A (10-2)-oriented surface of strontium tellurate (SrTeO4) (P2_1/c) (from the bulk band edges) was studied in ML-DFT-r2SCAN, where its ionization potential equals 6.70 eV.
Within ML-DFT-r2SCAN, a (31-1)-oriented surface of PdCaN6 (P2/c) (from the bulk band edges) is found to have an ionization potential of 5.19 eV.
Within ML-r2SCAN+U, the (10-1) surface of Mn2Zn5Co4Cu3O14 (P2) (from the bulk band edges) is found to have an ionization potential of 4.76 eV.
Within ML-DFT-r2SCAN, a (01-12)-oriented surface of SrCd3C4O12 (R32) (from the bulk band edges) is found to have an ionization potential of 6.66 eV.
Within ML-DFT-HSE06, a (001)-oriented surface of Cs2O2Br (C2/m) (from the bulk band edges) is found to have an ionization potential of 4.17 eV.
A (310)-oriented surface of Al2SbAs (I-42d) (from the bulk band edges) was studied in ML-r2SCAN+rVV10, where its ionization potential equals 5.34 eV.
Within ML-DFT-HSE06, a (010)-oriented surface of Ga4Ba5Te4S7 (Imm2) (from the bulk band edges) is found to have an ionization potential of 5.63 eV.
The (0001) surface of As2Te2S (R-3m) (from the bulk band edges) was studied in ML-DFT-HSE06, where its ionization potential equals 4.96 eV.
Within ML-DFT-HSE06, a (130)-oriented surface of MgPb4SeS4 (I4/m) (from the bulk band edges) is found to have an ionization potential of 4.71 eV.
Within ML-DFT-HSE06, a (012)-oriented surface of C18H28Br2 (Amm2) (from the bulk band edges) is found to have an ionization potential of 6.02 eV.
Within ML-DFT-r2SCAN, the (0001) surface of Pt2TcO6 (P-31m) (from the bulk band edges) is found to have an ionization potential of 6.44 eV.
Within ML-DFT-HSE06, a (10-10)-oriented surface of AlMnTb3S7 (P6_3) (from the bulk band edges) (remark: 4f levels left out) is found to have an ionization potential of 5.85 eV.
Within ML-DFT-HSE06, a (0001)-oriented surface of W2ZnLa2Ba2O12 (R-3) (from the bulk band edges) is found to have an ionization potential of 5.70 eV.
A (010)-oriented surface of TiSi2N4 (C2/m) (from the bulk band edges) was studied in ML-DFT-r2SCAN, where its ionization potential equals 5.74 eV.
The (110) surface of YCuSe2 (P2/m) (from the bulk band edges) was studied in ML-r2SCAN+rVV10, where its ionization potential equals 4.95 eV.
Within ML-DFT-HSE06, a (111)-oriented surface of CdSO4·H2O (P2_1/c) (from the bulk band edges) is found to have an ionization potential of 8.83 eV.
Within ML-DFT-HSE06, the (010) surface of La2O3 (C2/m) (from the bulk band edges) is found to have an ionization potential of 4.89 eV.
A (110)-oriented surface of Ni4Cd3Ba3O10 (Immm) (from the bulk band edges) was studied in ML-DFT-HSE06, where its ionization potential equals 4.53 eV.
A (011)-oriented surface of Si64SnAs7PdAu3 (P2_1/m) (from the bulk band edges) was studied in ML-DFT-HSE06, where its ionization potential equals 4.93 eV.
A (10-11)-oriented surface of tin(II) hydrogen phosphate (SnHPO4) (R-3) (from the bulk band edges) was studied in ML-DFT-HSE06, where its ionization potential equals 7.23 eV.
The (1-12) surface of Ge3As2Se3 (P-1) (from the bulk band edges) was studied in ML-r2SCAN+rVV10, where its ionization potential equals 5.32 eV.
Within ML-DFT-HSE06, the (13-3) surface of C9H16N2O6 (Cc) (from the bulk band edges) is found to have an ionization potential of 7.00 eV.
Within ML-DFT-HSE06, the (100) surface of Al7Zn9Ga2Sb15 (Pnma) (from the bulk band edges) is found to have an ionization potential of 4.73 eV.
A (210)-oriented surface of Fr3Sb (Fm-3m) (from the bulk band edges) was studied in ML-r2SCAN+rVV10, where its ionization potential equals 2.05 eV.